Estimated by a model fitted to DFT

Task: estimate the ML-estimated r2SCAN+rVV10 result for Rh (111) [Fm-3m]/LiBr (100) [Fm-3m] (remark: this method failed a lab check: work of separation).
Answer: interfacial work of separation 0.65 J/m^2

Q: What does ML-estimated r2SCAN+rVV10 give for a Sc (0001)/Ti2N (111) stack (remark: this method has passed no lab check, and failed one on pairs that react)?
A: The interfacial work of separation is 3.01 J/m^2.

Q: What does ML-estimated r2SCAN+rVV10 give for V2C (110) [Pbcn]/Mo2C (010) [Pbcn]?
A: The interfacial work of separation is 5.68 J/m^2.

Task: estimate the ML-estimated r2SCAN+rVV10 result for TaRu (110) [P4/mmm]/CsPbBr3 (100) [Pm-3m] (remark: this method failed a lab check: work of separation).
Answer: interfacial work of separation 1.53 J/m^2

Q: What does ML-estimated r2SCAN+rVV10 give for SrSn (111) [Cmcm]/Pt2Ge3 (100) [Pnma]?
A: The interfacial work of separation is 2.12 J/m^2.

Q: What does ML-estimated r2SCAN+rVV10 give for a Pt (111)/BeAl2O4 (100) stack (remark: this method failed a lab check: a work of adhesion's change between two substrates)?
A: The interfacial work of separation is 1.54 J/m^2.

Q: What does ML-estimated r2SCAN+rVV10 give for Cu3TaS4 (110) [P-43m]/Zn2PN3 (100) [Cmc21]?
A: The interfacial work of separation is 0.89 J/m^2.

Q: What does ML-estimated r2SCAN+rVV10 give for R-3 Pd20Te7(01-12) on Pm-3m YPt3(100)?
A: The interfacial work of separation is 2.83 J/m^2.

Q: What does ML-estimated r2SCAN+rVV10 give for Pm-3m TbMg(110) on Fdd2 Y3Ge5(001)?
A: The interfacial work of separation is 2.03 J/m^2.

Task: estimate the ML-estimated r2SCAN+rVV10 result for Pd2Si (11-21) [P-62m]/Ta5Si3 (110) [I4/mcm].
Answer: interfacial work of separation 3.93 J/m^2

Task: estimate the ML-estimated r2SCAN+rVV10 result for Pt3Si (110) [C2/m]/NdPt2 (111) [Fd-3m].
Answer: interfacial work of separation 4 J/m^2

Task: estimate the ML-estimated r2SCAN+rVV10 result for a Sc (0001)/S-terminated Ti2SC (0001) stack (remark: this method has passed no lab check, and failed one on pairs that react).
Answer: interfacial work of separation 3.79 J/m^2